Neither calculated nor measured, every value below is a machine-learned model's estimate of what the named method would find. Some random noise has been added.

The surrogate r2SCAN+rVV10 relaxed work of adhesion for the Ba(110)/Sc2O3(110) (bixbyite structure) interface with 9.5 atoms/nm² of B (remark: this method failed a lab check: a work of adhesion's change between two substrates) is 0.85 J/m2.
For the relaxed film-substrate work of separation of Sb(0001) deposited over F impurities at 4.6e14 cm⁻² on monazite-type LaPO4(010) (remark: not checked against measurements), surrogate r2SCAN yields 0.3 J/m².
Checked the surrogate r2SCAN+rVV10 relaxed adhesion energy (work per area to split the interface, minimized over which surface keeps the impurity) for the W(110)/C-ended W2C(110) (ζ-Fe2N structure) interface after the addition of 0.45 ML of B (remark: this method has passed no lab check, and failed one on pairs that react) and got 4.1 J/m2.
The surrogate r2SCAN number for the work of adhesion (energy per area to part the interface into relaxed surfaces, leaving the impurity where the energy is lower) of a layer of Co(0001) on a substrate of La2O3(0001) (A-type sesquioxide structure) with an amount of N equivalent to 3/4 ML sandwiched between them (remark: not checked against measurements) is 0.8 J/m2.
Question: For the TiAl(101)/baddeleyite-type HfO2(-111) interface with an amount of F equivalent to 0.60 ML (remark: not checked against measurements), what is the relaxed separation energy per unit area in surrogate r2SCAN? Answer: 0.6 J/m².
Surrogate r2SCAN+rVV10 relaxed interfacial work of separation for the Ir(001)/β-gallia-type Ga2O3(100) interface after the addition of 1.3e15 atoms/cm² of O (remark: this method failed a lab check: a work of adhesion's change between two substrates): about 0.5 J/m².
The surrogate r2SCAN data give the interfacial work of separation for a film of Mo(110) on SrO-ended cubic perovskite-type SrTiO3(001) with F at 0.89 monolayer coverage at the interface (remark: not checked against measurements) as about 0.7 J/m².
